I4/mcm Hf2Si(001) on I4/mmm Pr2O2Te(101) by ML-r2SCAN+rVV10 with HSE06 band edges (remark: this method failed a lab check; 4f levels left out) => electron injection barrier 0.27 eV
P42/mnm MoO2(100) on P-3m1 CaI2(0001) by ML-r2SCAN+rVV10 with HSE06 band edges (remark: this method failed a lab check) => electron injection barrier 3.48 eV
monoclinic CuAl(112̄)/tetragonal K₂HgO₂(101) stack, lattice match 3 by ML-r2SCAN+rVV10 with HSE06 band edges (remark: this method failed a lab check) => electron injection barrier 0.48 eV
Pm-3m FeNi3(111) on P-3m1 Rb2PtC2(11-20), fit 2 by ML-r2SCAN+rVV10 with HSE06 band edges (remark: this method failed a lab check) => electron injection barrier 0.62 eV
fcc Al(110)/tetragonal FeGa₃(101) stack, lattice match 2 by ML-r2SCAN+rVV10 with HSE06 band edges (remark: this method failed a lab check) => electron injection barrier 0.32 eV
pyrite-type PdAs₂(100)/M-LiTa₃O₈(110) stack by ML-r2SCAN+rVV10 with HSE06 band edges (remark: this method failed a lab check) => electron injection barrier 0.74 eV
cubic LaPb₃(111)/anti-Ruddlesden–Popper Ca₄Bi₂O(001) stack by ML-r2SCAN+rVV10 with HSE06 band edges (remark: this method failed a lab check) => electron injection barrier 0.60 eV
P63/mcm Ti5Si3(10-10) on Pbcn BiVO4(010) by ML-r2SCAN+rVV10 with HSE06 band edges (remark: this method failed a lab check) => electron injection barrier 0.38 eV